Surrogate-model predictions

| Compound | Functional | Remark | Work of separation [J/m²] |
|---|---|---|---|
| YSe (100) [Fm-3m] deposited on As2Te3 (100) [C2/m] | estimated r2SCAN+rVV10 | this method failed a lab check: work of separation | 0.5 |
| P63/mmc Hf(10-11) on F-43m BP(111)B | estimated r2SCAN+rVV10 | this method failed a lab check: work of separation | 4.1 |
| PdCoO2 (01-12) [R-3m] deposited on TaNi2 (001) [I4/mmm] | estimated r2SCAN+rVV10 | - | 2.9 |
| Ti5Se4 (110) [I4/m] deposited on YN (100) [Fm-3m] | estimated r2SCAN+rVV10 | this method failed a lab check: work of separation | 1.3 |